Surrogate-model predictions

ML-HSE06 gives the S_Ge-Te_Ge pair in α-Ge (remark: shallow levels aren't counted) a distance of the +2/0 level below the conduction band of 0.1 eV.

ML-estimated HSE06 predicts that the first-neighbour pair formed by B occupying one Zr site and a single O vacancy in monoclinic ZrO2 has a complex binding energy, B_Zr(-1) + v_O(+1) → B_Zr–v_O(0) of 1.03 eV.

ML-HSE06 gives the +1 state of the interstitial As atom in ZnS in F-43m (zinc-blende) a rate-limiting migration barrier of 0.85 eV.

ML-estimated r2SCAN gives F migration by the vacancy mechanism in TiO2 in P42/mnm (rutile, on O's site, paired with a vacancy of O, charge +1) a migration barrier of 1.95 eV.

estimated HSE06 gives Si in place of one O atom beside Ag on the Zn site in wurtzite ZnO in P63mc (remark: shallow levels aren't counted) a thermodynamic charge transition level (+1/0) from the valence band of 1.7 eV.

surrogate r2SCAN gives Fe substituting Y and migrating via a Y vacancy in charge state -3 in rhombohedral YOF a migration barrier of 2.86 eV.

ML-estimated HSE06 predicts that a complex of substitutional C on the Al site and Si substituting for Al at nearest-neighbour separation in w-AlN has a binding energy (Fermi level at the conduction band's bottom) of 2.33 eV.

ML-predicted HSE06 gives the C-on-N substitution with one Mg atom in place of a host Si atom as its nearest neighbour in β-Si3N4 in P63/m (remark: shallow levels aren't counted) a location of ε(0/-1) above the valence band edge of 1.43 eV.

ML-predicted HSE06 predicts that Al on Si's site next to interstitial Si in HfSiO4 in I41/amd has an association energy for Al_Si(-1) + Si_i(0) → Al_Si–Si_i(-1) of 0.37 eV.

estimated HSE06 gives a complex of a Ga_Al substitution and a Mn interstitial in α-Al2O3 (remark: shallow levels aren't counted) a transition level above valence band (+3/+2) of 1.71 eV.

estimated HSE06 gives the first-neighbour pair formed by an interstitial K atom and the Zn_Ga substitutional defect in cubic GaSb a binding energy (positive if they attract) (Zn_Ga(-1) + K_i(+1) → Zn_Ga–K_i(0)) of 0.33 eV.

ML-predicted r2SCAN gives interstitial Ge diffusion in WS2 in P63/mmc (bulk 2H, charge 0) a diffusion barrier of 0.97 eV.